Machine-learning estimates, not calculations

beta-Ga2O3 [C2/m], Ta on Ga's site next to Zr on Ga's site | ML-estimated HSE06 (remark: shallow levels aren't counted) | double donor level (+2/+1) above E_v: 3.4 eV
Ru [P63/mmc], B migration by the vacancy mechanism, hcp, on Ru's site, paired with a vacancy of Ru | estimated r²SCAN | migration barrier: 1.56 eV
α-gallium(III) nitride, (F(i) + Y(Ga)) complex | surrogate HSE06 (remark: shallow levels aren't counted) | acceptor ionization energy (0/-1): 0.63 eV
diamond (carbon), (Se(C) + P(C)) complex | ML-HSE06 (remark: shallow levels aren't counted) | donor level (+1/0) above E_v: 3.59 eV
4H-silicon carbide [P6_3mc, no. 186], (Li(i) + C(i)) complex | ML-estimated HSE06 | binding energy E_b (neutral pair from neutral constituents, isolated defects minus complex): 2.53 eV
monoclinic hafnium dioxide, interstitial Pd diffusion, charge state 0 | ML-estimated r²SCAN | migration barrier: 2.37 eV
zinc-blende gallium(III) phosphide, diffusion of P-site Se via P vacancies, charge state 0 | ML-r²SCAN | migration barrier: 2.8 eV
2H-tungsten diselenide, (Cu(i) + Na(W)) complex | ML-predicted HSE06 (remark: shallow levels aren't counted) | double acceptor level (-1/-2) below E_c: 0.74 eV
InGaZnO4 [P2/m], Sn on Zn's site next to interstitial N, an ordered alloy | surrogate HSE06 | binding energy E_b (neutral pair from neutral constituents, isolated defects minus complex): 1.83 eV
monoclinic zirconium oxide, (Fe(i) + Ti(Zr)) complex | ML-HSE06 | binding energy E_b (Fermi energy at mid-gap, isolated defects minus complex): 0.29 eV
α-aluminium oxide, (Sn(Al) + Mg(Al)) complex | estimated HSE06 (remark: shallow levels aren't counted) | donor level (+1/0) above E_v: 0.27 eV
zincite (zinc(II) oxide), (Na(Zn) + Fe(Zn)) complex | ML-HSE06 | binding energy E_b ((Fe(Zn)-Na(Zn))^{+1} formed from Fe(Zn)^{+2} + Na(Zn)^{-1}, isolated defects minus complex): 1.11 eV